Properties predicted by machine learning for possibly hypothetical materials (not simulated directly)

1. Np₂Co₂In in P4/mbm: ML-r2SCAN heat of formation -0.1 eV per atom
2. WRe₃ON₇H₄ in P3m1: ML-r2SCAN+rVV10 heat of formation -0.5 eV per atom
3. La₄NiAl in F4̄3m: ML-r2SCAN heat of formation -0.3 eV per atom
4. Hf3Ta3PC3N2 in R3m: ML-r2SCAN heat of formation -1.2 eV per atom
5. Ir₄Ni₇Sb in C2/m: ML-r2SCAN heat of formation 0.0 eV per atom
6. Li₂Cu₂PaTe₄ in Immm: ML-r2SCAN+rVV10 heat of formation -0.7 eV per atom
7. Zr2HfC3 in P-3m1: ML-PBEsol heat of formation -0.9 eV per atom
8. K3Sc2TiCoPb2O12 in C2/c: ML-r2SCAN heat of formation -2.2 eV per atom
9. NaLiCdO2 in P3m1: ML-r2SCAN+U heat of formation -1.6 eV per atom
10. NbV₂B in Cmcm: ML-r2SCAN heat of formation -0.4 eV per atom
11. ZnGa2Hg2Te2Se2 in P2: ML-r2SCAN heat of formation -0.4 eV per atom
12. CaPbV2O8 in C2: ML-r2SCAN+U heat of formation -2.3 eV per atom
13. BaIn₁₀AgSn₄Pt₆ in Pmma: ML-r2SCAN heat of formation -0.5 eV per atom
14. CuMgBe₄ in F4̄3m: ML-r2SCAN heat of formation 0.0 eV per atom
15. LaBe3N3 in I4132: ML-r2SCAN heat of formation -1.2 eV per atom
16. Li₄BeTl₄In₂F₂₄ in Imm2: ML-r2SCAN heat of formation -2.6 eV per atom